Compound & Method & Wad (unrelaxed) [J m-2] \\
\hline
1L-SnS in contact with TiS₂ & ML-r²SCAN+rVV10 & 0.40 \\
1L-WS₂ in contact with CuZn(110) & ML-r²SCAN+rVV10 & 0.53 \\